ML estimates for materials that may not exist (not first-principles results)

We ran ML-r2SCAN+rVV10 on Im-3m Nb(110) on Pbcn CaNb2O6(100) (remark: this method failed a lab check) and found that its interface separation energy is 1.3 J/m2.
When Yb2Ta7C8 [P-3m1] is calculated with ML-DFT (PBEsol), the modulus of elasticity in shear is 161 GPa.
When CsK2Fe2GeO8 [C2/c] is calculated with ML-HSE06 hybrid DFT, the estimated band gap Eg is 1.9 eV.
When (H₃O)ClO₄ [P6₃, hexagonal] is calculated with ML-r2SCAN meta-GGA, the estimated band gap Eg is 6.6 eV.
We ran ML-r2SCAN+rVV10 with HSE06 band edges on hexagonal Pd₂Si(112̄1)/tetragonal Ag₂ZnSiS₄(001) (remark: this method failed a lab check) and found that its n-type barrier height is 1.3 eV.
When Zr3Co on amorphous ZrO2 is calculated with ML-r2SCAN meta-GGA (remark: a learned potential made the glass; this method failed a lab check), the effective work function is 3.7 eV.
When cubic YH₂(111)/hexagonal YInO₃(101̄0) is calculated with ML-r2SCAN+rVV10 with HSE06 band edges (remark: this method failed a lab check), the n-type barrier height is 0.0 eV.
We ran ML-RPBE on a (010) slab of Y₂Pd₄Cu₃ [Cmce, orthorhombic] and found that its RPBE ΔE_ads(*O) is -0.9 eV.
When Pt(001) on LaInO3(010) (orthorhombic perovskite structure) is calculated with ML-r2SCAN+rVV10 with HSE06 band edges, the n-type barrier height is 2.4 eV.
We ran ML-HSE06 hybrid DFT on TePd₃Se₂S [Ima2, orthorhombic] and found that its estimated band gap Eg is 0.0 eV.
We ran an ML model of a learned potential on amorphous Ti–Si–Al–O (15.4 at.% Ti, 14 at.% Si, 4.8 at.% Al and 65.9 at.% O) and found that its mass density ρm is 3.0 g/cm³.
We ran ML-r2SCAN+rVV10 with HSE06 band edges on monoclinic LaNbO₄(110) on cubic Y₂Ti₂O₇(110) and found that its valence band offset ΔEv (positive if lower in Y₂Ti₂O₇) is 0.3 eV.
When YZrCu₄Si₄ [P4/mmm, tetragonal] is calculated with ML-r2SCAN meta-GGA, the bulk modulus B0 is 139 GPa.
We ran ML-r2SCAN meta-GGA on Sc₃Ta₂Zn₂Si [Cmcm, orthorhombic] and found that its formation energy per atom is -0.3 eV/atom.
When a (111̄) slab of PrZr₁₂Cd₃N₃O₈ [Pm, monoclinic] is calculated with ML-DFT-LDA, the work function is 3.5 eV.
We ran ML-r2SCAN meta-GGA on a neutral O vacancy in Mo7GeO16 [Amm2] (O-rich) and found that its ΔEf is 4.4 eV.
We ran an ML model of a dielectric-dependent hybrid + SOC on SrHf₀.₇₅Zr₀.₂₅O₃/La₀.₅Bi₀.₅Al₀.₂₅Sc₀.₇₅O₃ on a (001) BaHf₀.₂₅Ti₀.₇₅O₃ substrate (remark: this method failed a lab check) and found that its conduction band offset ΔEc (positive if lower in SrZr₀.₂₅Hf₀.₇₅O₃) is -1.1 eV.
When amorphous Bi–Ba–O (28.3 at.% Bi, 14.6 at.% Ba and 57.1 at.% O) is calculated with ML-r2SCAN with HSE06's shift (remark: a learned potential made the glass; this method failed a lab check), the estimated optical band gap Eg from the Tauc plot is 3.0 eV.
We ran ML-r2SCAN meta-GGA on a (211) slab of GaZn₄As₂ [P4₂/mnm, tetragonal] and found that its work function is 4.5 eV.
We ran ML-r2SCAN meta-GGA on Al6Zn2AgW18 [P3m1] and found that its modulus of elasticity in shear is 110 GPa.
When YTeF [P2₁, monoclinic] (300 K) is calculated with ML-r2SCAN meta-GGA, the lattice thermal conductivity without isotope scattering is 2.4 W/(m·K).
When MnFe₂Co₆Ni [I4̄m2, tetragonal] is calculated with ML-r2SCAN meta-GGA, the formation energy per atom is 0.0 eV/atom.
When the Ir₃Cu/ZrO₂ interface is calculated with ML-r2SCAN meta-GGA (remark: a learned potential made the glass), the unrelaxed W_sep is 1.9 J/m2.
We ran ML-HSE06 hybrid DFT on amorphous Si87Mg13 oxynitride with 27% N (remark: a learned potential made the glass) and found that its estimated electronic band gap taking tail states into account is 4.7 eV.